compound  functional  remark  mass density [g/cm3]
amorphous magnesium-silicon-selenium (30 at.% Mg, 29 at.% Si and 41 at.% Se)  ML-r2SCAN+rVV10  a learned potential made the glass  3.32
amorphous Ti22.7Si9.5Zn1.7O66.1  ML-r2SCAN+rVV10  a learned potential made the glass  3.40
amorphous Mg32.7Al7.3Zr5.5O54.5  ML-r2SCAN+rVV10  a learned potential made the glass  3.39
amorphous Si31.9Zr4B4O24.6N35.5  ML-r2SCAN+rVV10  a learned potential made the glass  3.03
amorphous Al65Si28Ti7 oxide  ML-r2SCAN+rVV10  a learned potential made the glass  2.95
amorphous Zr16.9Al15.4Hf3.6O64.1  ML-r2SCAN+rVV10  a learned potential made the glass  5.14
amorphous Ge23Sn8.1Ga2.7O66.2  ML-r2SCAN+rVV10  a learned potential made the glass  4.54
amorphous cobalt-iron-boron (69 at.% Co, 24 at.% Fe and 7 at.% B)  ML-r2SCAN meta-GGA  a learned potential made the glass  8.39